{"compound": "film of antifluorite Na2Te(111) on cubic SrMg(111), lattice match 4", "method": "ML-r2SCAN+rVV10", "remark": "this method failed a lab check", "W_sep [J/m²]": 0.60}